Machine-learning estimates, not calculations

[estimated HSE06] ferroelectric orthorhombic HfO2, W-on-Hf substitution paired with the H interstitial at nearest-neighbour distance (remark: shallow levels aren't counted): +3/+2 thermodynamic level (from VBM) = 2.91 eV